A fitted model's guesses for materials that may not exist (not first-principles results)

Calculations on a (104)-oriented surface of orthorhombic perovskite KNbO3 with ML-DFT-r2SCAN yield an ionization potential of 6.49 eV.
With ML-DFT-r2SCAN, we obtain for a (100)-oriented surface of monoclinic As2Ca2Sr [P2_1/c] an ionization potential of 3.51 eV.
With ML-DFT-r2SCAN, we obtain for the (11-1) surface of PrBO3 [P21/m] (remark: 4f levels left out) an ionization potential of 6.07 eV.
With ML-DFT-r2SCAN, we obtain for a (151)-oriented surface of orthorhombic Al2Cu3O12Zn6 [Cmmm] an ionization potential of 5.38 eV.
Calculations on a (110)-oriented surface of orthorhombic MgNa2SiTe4 [Pmn2_1] with ML-DFT-r2SCAN yield an ionization potential of 4.71 eV.
With ML-r2SCAN+rVV10, we obtain for a (101)-oriented surface of tetragonal F22O4Te5 [I4_1/a] an ionization potential of 10.18 eV.
Calculations on the (101) surface of Ca2TiGeO6 [P4/mmm] with ML-DFT-r2SCAN yield an ionization potential of 6.06 eV.
With ML-r2SCAN+rVV10, we obtain for a (001)-oriented surface of triclinic C6H18N10O2 [P-1] an ionization potential of 5.84 eV.
With ML-DFT-r2SCAN, we obtain for a (11-20)-oriented surface of hexagonal Mn2O5Sr2 [P6_3/mmc] an ionization potential of 4.04 eV.
Calculations on the (11-21) surface of Ga2S3 [P-3c1] with ML-r2SCAN+rVV10 yield an ionization potential of 6.40 eV.
Calculations on a (331)-oriented surface of cubic AgCs2I [Fm-3m] with ML-DFT-r2SCAN yield an ionization potential of 3.55 eV.
With ML-DFT-r2SCAN, we obtain for the (001) surface of Ca4Zr3O10 [Pbca] an ionization potential of 4.94 eV.
With ML-r2SCAN+rVV10, we obtain for a (212)-oriented surface of tetragonal RbScSe4 [P4/nbm] an ionization potential of 4.18 eV.
Calculations on a (11-1)-oriented surface of monoclinic As2SnTe4 [C2/c] with ML-r2SCAN+rVV10 yield an ionization potential of 4.79 eV.
With ML-r2SCAN+rVV10, we obtain for a (20-23)-oriented surface of hexagonal HfO19Pd2Si3Te3 [P-6m2] an ionization potential of 6.58 eV.
Calculations on a (110)-oriented surface of monoclinic Cs2LuSc5Te10 [C2/m] with ML-DFT-r2SCAN yield an ionization potential of 4.51 eV.
With ML-r2SCAN+rVV10, we obtain for a (103)-oriented surface of tetragonal Mg2STe [I-42d] an ionization potential of 5.95 eV.
Calculations on a (110)-oriented surface of cubic F6KSb with ML-DFT-r2SCAN yield an ionization potential of 10.02 eV.
Calculations on the (001) surface of AuInSe2 [P-1] with ML-r2SCAN+rVV10 yield an ionization potential of 5.85 eV.
Calculations on a (100)-oriented surface of orthorhombic Cd5SeTe4 [Imm2] with ML-r2SCAN+rVV10 yield an ionization potential of 5.64 eV.
With ML-DFT-r2SCAN, we obtain for a (001)-oriented surface of tetragonal Ba2CuFeO3S [P4/nmm] an ionization potential of 2.12 eV.
Calculations on the (10-1) surface of K2Nb3F9 [P-1] with ML-DFT-r2SCAN yield an ionization potential of 3.87 eV.
With ML-DFT-r2SCAN, we obtain for a (010)-oriented surface of triclinic BaCaCd2O6Sr2 [P-1] an ionization potential of 3.99 eV.
Calculations on a (001)-oriented surface of monoclinic BiN2O6Tl [C2/c] with ML-DFT-r2SCAN yield an ionization potential of 6.66 eV.